compound & space group & system & theory & surface formation energy [J m-2] \\
\hline
(110) ZnCd$_{3}$In$_{2}$As$_{2}$S$_{4}$ surface & #31 & - & ML-DFT-r2SCAN & 0.44 \\
(100) Cr$_{2}$Se$_{4}$O$_{11}$ surface & #14 & - & ML-r²SCAN+U & 0.59 \\
(010) Ti$_{3}$V$_{5}$ surface & #65 & - & ML-DFT-r2SCAN & 2.06 \\
(100) Sr$_{3}$Bi$_{5}$ surface & #43 & - & ML-r²SCAN+rVV10 & 0.52 \\
(01$\bar{1}$1) Rh$_{2}$Ga$_{3}$ surface & #164 & - & ML-DFT-r2SCAN & 1.22 \\
(111) Pb$_{3}$YBSe$_{3}$ surface & #221 & - & ML-r²SCAN+rVV10 & 0.35 \\
Rb3SmSb2 & Ibam & (010) surface & ML-DFT-r2SCAN & 0.17 \\
(211) Ca$_{5}$Te$_{4}$S surface & #82 & - & ML-r²SCAN+rVV10 & 0.52 \\
(210) Sc$_{2}$Ta$_{3}$Hg$_{4}$ surface & #62 & - & ML-DFT-r2SCAN & 1.36 \\
(101) AgZrRe$_{2}$Os$_{2}$ surface & #12 & - & ML-DFT-r2SCAN & 2.30 \\
(110) Cu$_{2}$MnTe$_{2}$Se surface & #36 & - & ML-DFT-r2SCAN & 0.30 \\
(110) LaPt$_{2}$Ga surface & #5 & - & ML-DFT-r2SCAN & 1.17 \\